Estimates for ideal, clean interfaces

estimated r²SCAN+rVV10 run on Rb2PtS2(011) grown on MoO3(100) finished: work of separation = 0.65 J/m²
estimated r²SCAN+rVV10 run on YbHg(110) grown on PbSe(110) (remark: this method failed a lab check: work of separation) finished: work of separation = 1.42 J/m²
estimated r²SCAN+rVV10 run on P21/c TaON(100) on Fm-3m KI(100) finished: work of separation = 0.61 J/m²
estimated r²SCAN+rVV10 run on Bi2Ir2O7(100) grown on Fe(110) finished: work of separation = 2.3 J/m²
estimated r²SCAN+rVV10 run on Fm-3m Au(111) on P42/nmc Nb4O5(100) finished: work of separation = 2.96 J/m²
estimated r²SCAN+rVV10 run on R-3c Ga2O3(01-12) on R-3m MgB9N(0001) finished: work of separation = 2.11 J/m²
estimated r²SCAN+rVV10 run on Ga-terminated Ti2GaC(0001) covered by Pt3Sn(111) (remark: this method has passed no lab check, and failed one on pairs that react) finished: work of separation = 3.24 J/m²
estimated r²SCAN+rVV10 run on Ba3V2O8(0001) grown on AgLaOS(001) finished: work of separation = 0.85 J/m²